Approximate values from a learned model for materials that may not exist.

PrAlO3(01-12) deposited on Ba4As2O(001) | ML-r²SCAN+rVV10 (remark: this method failed a lab check) | work of separation: 1.37 J/m²
Ni2Si(100) deposited on cubic PbTiO3(100) | ML-r²SCAN+rVV10 (remark: this method failed a lab check) | work of separation: 2.03 J/m²
LaPd3(111) deposited on Pd3P2S8(0001) | ML-r²SCAN+rVV10 (remark: this method failed a lab check) | work of separation: 0.99 J/m²
CdP2(010) deposited on Ba3MgNb2O9(11-20) | ML-r²SCAN+rVV10 (remark: this method failed a lab check) | work of separation: 0.82 J/m²
Cu3Al(100) deposited on In6WO12(0001) | ML-r²SCAN+rVV10 (remark: this method failed a lab check) | work of separation: 1.42 J/m²
TaRu(101) deposited on SnWO4(010) | ML-r²SCAN+rVV10 (remark: this method failed a lab check) | work of separation: 1.66 J/m²
NbAs(101) deposited on NaInS2(10-14) | ML-r²SCAN+rVV10 (remark: this method failed a lab check) | work of separation: 1.16 J/m²
Zr(0001) deposited on LaOS(110) | ML-r²SCAN+rVV10 (remark: this method failed a lab check) | work of separation: 2.58 J/m²
Sb(0001) deposited on Mo5Si3(101) | ML-r²SCAN+rVV10 (remark: this method failed a lab check) | work of separation: 2.01 J/m²
P6/mmm ThIr5(0001) on R-3m NaN3(01-12) | ML-r²SCAN+rVV10 (remark: this method failed a lab check) | work of separation: 1.01 J/m²
R-3 Ba2BiSbO6(0001) on P63mc GaN(0001)A | ML-r²SCAN+rVV10 (remark: this method failed a lab check) | work of separation: 2.03 J/m²
Ru4Si3(001) deposited on Ta3N5(110) | ML-r²SCAN+rVV10 (remark: this method failed a lab check) | work of separation: 2.27 J/m²
OsAl2(001) deposited on SrS(100) | ML-r²SCAN+rVV10 (remark: this method failed a lab check) | work of separation: 0.76 J/m²
I-4 ZnAl2Te4(100) on Pm-3m BaZrO3(110) | ML-r²SCAN+rVV10 (remark: this method failed a lab check) | work of separation: 0.35 J/m²
LiZn(100) deposited on Cu2GeSe3(010) | ML-r²SCAN+rVV10 (remark: this method failed a lab check) | work of separation: 1.58 J/m²
NbRh3(110) deposited on Li3N(10-10) | ML-r²SCAN+rVV10 (remark: this method failed a lab check) | work of separation: 2.24 J/m²